Surrogate-model predictions

At the ML-r2SCAN+rVV10 level, R-3m Sb(0001) on P42/nmc ZrO2(100) (remark: this method failed a lab check: work of separation) shows a work of separation of 0.5 J/m². At the ML-r2SCAN+rVV10 level, P63/mmc Mg(0001) on Pbcn Mo2C(010) shows a work of separation of 2.89 J/m². At the ML-r2SCAN+rVV10 level, P63/mmc Co(0001) on I4/mmm TaNi2(112) shows a work of separation of 4.19 J/m². At the ML-r2SCAN+rVV10 level, hexagonal Re (0001) deposited on tetragonal W5Si3 (100) shows a work of separation of 3.71 J/m². According to ML-r2SCAN+rVV10, hexagonal TiB2 (0001) deposited on orthorhombic BaI2 (001) (remark: this method failed a lab check: work of separation) has a work of separation of 1.2 J/m². According to ML-r2SCAN+rVV10, hexagonal Tb (0001) deposited on tetragonal NbPd3 (112) has a work of separation of 3.45 J/m². At the ML-r2SCAN+rVV10 level, orthorhombic NbB (001) deposited on monoclinic CuAl (11-2) shows a work of separation of 3.89 J/m². According to ML-r2SCAN+rVV10, orthorhombic SrY2O4 (100) deposited on cubic SrF2 (111) has a work of separation of 0.53 J/m². According to ML-r2SCAN+rVV10, cubic BaF2 (111) deposited on cubic ZnTe (111)A has a work of separation of 0.5 J/m². According to ML-r2SCAN+rVV10, Im-3m K(100) on P4/mmm TiAlN2(001) [rock salt (100)] has a work of separation of 0.39 J/m². According to ML-r2SCAN+rVV10, tetragonal Mn3Ga (001) deposited on cubic Au (111) has a work of separation of 3.27 J/m². According to ML-r2SCAN+rVV10, hexagonal BN (0001) deposited on monoclinic MgV2O6 (001) has a work of separation of 0.27 J/m². According to ML-r2SCAN+rVV10, rhombohedral B13C2 (0001) deposited on hexagonal AlN (11-20) (remark: this method failed a lab check: work of separation) has a work of separation of 3.36 J/m². At the ML-r2SCAN+rVV10 level, orthorhombic NdScO3 (001) deposited on tetragonal BaTiO3 (110) shows a work of separation of 2.92 J/m². At the ML-r2SCAN+rVV10 level, orthorhombic SrSn (010) deposited on W (110) [Im-3m] shows a work of separation of 1.83 J/m². According to ML-r2SCAN+rVV10, hexagonal MoP (10-11) deposited on tetragonal SrHBr (001) (remark: this method failed a lab check: work of separation) has a work of separation of 0.7 J/m².